Estimates, from a fitted model

Columns: ML-estimated Debye temperature θ_D [K]; ML-estimated formation enthalpy [eV/at.]; ML-estimated atomic volume [Å³]; ML-estimated Hill shear modulus [GPa]; ML-estimated melting point [K]
Ti$_5$Sb$_3$Mo$_3$Pd$_6$ | 264 -0.47 16.6 48.4 1564
EuMn2Bi2 | 174 -0.41 29 21.5 1185
Te$_2$Mo$_2$Pd | 180 -0.29 22 21.3 1291
GaS$_7$ | 204 -0.28 25 8.0 500
TiGeFe$_2$ | 569 -0.46 12.2 128 1844
Ag2CdI4 (I-4) | 91.3 -0.52 37 5.3 623
orthorhombic In$_2$CaSi$_2$O$_8$ (Pnma) | 492 -2.8 12.2 55 1887
Cu$_{0.14}$Pt$_{0.86}$ | 264 -0.04 14.7 76 1695
MnLu$_2$Ge$_8$ | 302 -0.38 18.3 53 1125
PbNbS$_2$ | 188 -1.0 21 25.9 1414
Ta$_2$P$_3$ | 416 -0.8 16.0 99 1948
NiCoZnGe | 361 -0.27 12.0 58 1223
NiSTe (Pa-3) | 282 -0.32 18.6 36.5 1069
CaSi$_3$Rh | 374 -0.62 17.1 42.3 1436
Pt$_3$TbAs | 219 -0.9 17.8 55 1696
BiNiMn | 227 -0.12 18.8 36.5 1134
Fe$_2$Ti$_9$Ba | 306 -0.06 18.1 36.2 1313
CoCrS$_2$ | 361 -0.72 14.9 50 1406
Co$_3$Zn$_4$Se$_3$S$_4$ | 274 -0.70 19.7 27.8 1431
GaYGe | 325 -0.71 20 45.3 1458
ZrPIr | 377 -1.3 15.3 111 2340
NdSbSe | 243 -1.6 27 35.9 1806
CuSr$_2$SO$_6$ | 371 -2.3 12.9 36.2 1481
NaMnGa2SbS6 | 241 -0.8 23 16.3 1055